Machine-learning estimates, not calculations

{"formula": "Pmmn TaNi3(010) on C2/m SrBi2O4(100)", "xc": "surrogate r²SCAN+rVV10", "remark": "this method failed a lab check: work of separation", "ideal work of separation [J/m^2]": 1.51}
{"formula": "Im-3m Li(100) on Fm-3m ZrN(100)", "xc": "surrogate r²SCAN+rVV10", "ideal work of separation [J/m^2]": 1.5}
{"formula": "Pnma PtSi(101) on F-43m InSb(110)", "xc": "surrogate r²SCAN+rVV10", "remark": "this method failed a lab check: work of separation", "ideal work of separation [J/m^2]": 1.52}
{"formula": "P2_1/m NbSe3(001) on Fm-3m Pb(110)", "xc": "surrogate r²SCAN+rVV10", "ideal work of separation [J/m^2]": 0.7}
{"formula": "P6_3/mmc Co(0001) on Pnnm CaCl2(110)", "xc": "surrogate r²SCAN+rVV10", "remark": "this method failed a lab check: work of separation", "ideal work of separation [J/m^2]": 0.5}
{"formula": "P63mc AlN(10-10) on P2/c Lu2WO6(100)", "xc": "surrogate r²SCAN+rVV10", "ideal work of separation [J/m^2]": 1.78}
{"formula": "Fd-3m Si(100) on Pnma Sb2Se3(100)", "xc": "surrogate r²SCAN+rVV10", "ideal work of separation [J/m^2]": 1.25}
{"formula": "I41md NbAs(101) on F-43m AlSb(110)", "xc": "surrogate r²SCAN+rVV10", "remark": "this method failed a lab check: work of separation", "ideal work of separation [J/m^2]": 1.69}